ML-HSE06 + spin-orbit coupling predicts that the In0.625Ga0.375As0.375P0.625–ZnSSe (Se content 87.5%) heterointerface, (001) orientation, at the in-plane lattice constant of In0.8125Al0.1875P (remark: this method failed a lab check) has a conduction band step from In0.625Ga0.375As0.375P0.625 to ZnS0.125Se0.875 of 0.4 eV. ML-DFT-r2SCAN predicts that a europium dopant on an yttrium site in yttrium(III) oxide (Ia-3, cubic) (remark: further charges may be stable) has an acceptor level (-1/0) above Ev of 3.9 eV.